These calculated values have been blurred a little, so none is exact.

Based on approximate dielectric-dependent hybrid + spin-orbit coupling, the electron barrier from the first layer into the second for Y0.5Bi0.5Al0.5Lu0.5O3/Sr0.5Ca0.5SnO3 on SrTiO3(001) (remark: this method failed a lab check: barrier for electrons) is estimated at -1.13 eV.
For a Be monovacancy paired with a Be monovacancy (V_{Be}–V_{Be}) in bromellite (BeO) (remark: v_Be–v_Be(+2) can rearrange into a lower defect; v_Be–v_Be(+1) can rearrange into a lower defect; the host may rearrange around v_Be–v_Be(+1); v_Be–v_Be can rearrange into a lower defect), approximate DFT-HSE06 gives the transition level below conduction band (+2/+1) as 8.77 eV.
Based on approximate r2SCAN+rVV10 with HSE06 band edges, the hole barrier from the lower sheet into the upper for WSeS on SnS2 (remark: this method failed a lab check: barrier for holes) is estimated at -1.33 eV.
If you need the binding energy (positive if they attract) (Be_Si(-1) + O_i(0) → Be_Si–O_i(-1)) for Be on Si's site next to interstitial O in 4H-SiC (P63mc) (remark: Be_Si–O_i can rearrange into a lower defect), approximate DFT-r2SCAN gives 1.51 eV.
What does approximate DFT-r2SCAN give for the metastable transition level above valence band (0/-1) of a substitutional Mg dopant paired with a substitutional Mg dopant (Mg_{C}–Mg_{C}) in C (#227)? about 1.9 eV.
Evaluating the electron barrier from the first layer into the second for the AlGaAs (Al fraction 0.4375)/AlAsP (P fraction 0.1875) interface, strained to GaAs (001) with approximate HSE06 + spin-orbit coupling gives about -0.62 eV.
Entry for a Ti monovacancy paired with substitutional F on the O site (V_{Ti}–F_{O}) in anatase TiO2 (remark: the host may rearrange around F_O–v_Ti(0)): approximate DFT-HSE06 metastable transition level below conduction band (0/-1) = about 1.7 eV.
For S on Ge's site next to Sb on Ge's site in diamond-cubic Ge (Fd-3m), we find the approximate DFT-HSE06 binding energy (positive if they attract) (between neutral defects) to be 1.05 eV.
As for LiTl(110) deposited on Sb2S3(100) (remark: this method failed a lab check: a barrier's change between two metals on one substrate), the electron barrier with approximate r2SCAN+rVV10 with HSE06 band edges comes out at about 0.06 eV.
